Surrogate-model predictions

Task: estimate the ML-estimated hybrid DFT (HSE06) result for Ca_Hf-Mo_Hf in monoclinic hafnium(IV) oxide (remark: shallow levels aren't counted).
Answer: transition level above valence band (-1/-2) 3.75 eV

Task: estimate the ML-predicted hybrid DFT (HSE06) result for Zn_Si-O_i in 4H-carborundum (P63mc, #186).
Answer: binding energy (positive if they attract) (Zn_Si(0) + O_i(+1) → Zn_Si–O_i(+1)) 1.33 eV